Properties predicted by machine learning for known or invented materials.

With ML-HSE06, we obtain for Sm2Te4O11 (C2/c) (remark: 4f levels left out) an estimated band gap of 4.6 eV.

With ML-HSE06 with spin–orbit coupling, we obtain for the Ga0.625In0.375As–Zn0.9375Hg0.0625Se heterointerface grown on In0.475Al0.525As(110) (remark: this method failed a lab check) an electron barrier from the first layer into the second of 0.3 eV.

Calculations on the (100) facet of La2PdO4 (P4_2/mnm, tetragonal) with ML-r2SCAN yield a surface energy of 1.0 J/m².

With ML-r2SCAN+rVV10 with HSE06 band edges, we obtain for calcium telluride (100) grown on selenium(10-10) a valence offset (film less substrate) of 0.6 eV.

Calculations on As(S) in Na4Ce3NpS8 (R-3m, rhombohedral) (in the growth regime where the defect forms most readily) with ML-r2SCAN with HSE06 band edges (remark: further charges may be stable) yield a formation energy with Fermi level in mid gap of 0.8 eV.

With ML-r2SCAN+rVV10, we obtain for amorphous Ti36Ta34Zr30 oxide (remark: a learned potential made the glass) a Young's modulus of 113 GPa.

With ML-r2SCAN+rVV10 with HSE06 band edges, we obtain for monolayer bismuth oxychloride in contact with copper(111) (remark: this method failed a lab check) an electron barrier of -0.2 eV.

With ML-r2SCAN+rVV10, we obtain for Be2CdS3 (Imm2) a shear modulus of 41 GPa.

Calculations on La2CoPTe (P63/mmc) with ML-r2SCAN yield an estimated band gap of 0.0 eV.

Calculations on InP/In0.875Ga0.125As0.5625P0.4375 on AlAs0.8125Sb0.1875(001) with ML-HSE06 with spin–orbit coupling (remark: this method failed a lab check) yield a hole barrier from the first layer into the second of -0.3 eV.

Calculations on P41212 SiO2(100) on Pm-3m BaZrO3(100) with ML-r2SCAN+rVV10 with HSE06 band edges yield a valence offset (film less substrate) of -1.3 eV.

Calculations on largely disordered Os3Tl on an a-HfSiO4 substrate with ML-r2SCAN (remark: a learned potential made the glass) yield a unrelaxed work of separation of 0.6 J/m².

With ML-r2SCAN+rVV10, we obtain for melt-quenched amorphous W0.8Al0.2O0.928N1.181 (remark: a learned potential made the glass) a formation energy of -1.4 eV/atom.

With ML-r2SCAN+rVV10, we obtain for SiSn4Ge4Te11 (Cc, monoclinic) (remark: without LO-TO splitting) a highest zone-center phonon of 319 cm⁻¹.

With ML-r2SCAN, we obtain for crystalline Zr3Nb on an a-ZrO2 substrate, interfacial oxygen 2 nm⁻² (remark: a learned potential made the glass; this method failed a lab check) an effective work function of 3.6 eV.

With ML-r2SCAN+D3, we obtain for melt-quenched amorphous Ge19Sb35Si5Te41 (remark: a learned potential made the glass) an estimated gap without tail states of 1.0 eV.

Calculations on a calcium disilicide/diamond(100) Schottky junction with ML-r2SCAN with HSE06 band edges (remark: this method failed a lab check) yield an electron barrier of 4.4 eV.

With ML-r2SCAN+rVV10, we obtain for Mg3Se2S (I-4m2, tetragonal) a shear modulus of 18 GPa.

With ML-r2SCAN with HSE06 band edges, we obtain for Al(Ti) in TiGeO4 (Cmmm, orthorhombic) (in the growth regime where the defect forms most readily) (remark: further charges may be stable) a formation energy with Fermi level in mid gap of 0.4 eV.

With ML-r2SCAN with HSE06 band edges, we obtain for a Sc2Pt/zinc oxide (000-1) Schottky junction (remark: this method failed a lab check) an electron barrier of -0.1 eV.

Calculations on crystalline Hf3W on an a-Al2O3 substrate, interfacial oxygen 2 nm⁻² with ML-r2SCAN (remark: a learned potential made the glass; this method failed a lab check) yield an effective work function of 3.7 eV.

With ML-r2SCAN with hybrid band edges, we obtain for the a-Hf0.6Sc0.4O1.8/silicon interface (remark: a learned potential made the glass; this method failed a lab check) an electron barrier of 1.5 eV.

With ML-r2SCAN, we obtain for Mn8Al8Ga8Te7S (Pmmm, orthorhombic) a shear modulus of 29 GPa.

Calculations on melt-quenched amorphous 32.9Al2O3-39.2HfO2-21SiO2-7La2O3 (mol%) with ML-r2SCAN with HSE06's shift (remark: a learned potential made the glass; this method failed a lab check) yield an estimated Tauc gap of 6.1 eV.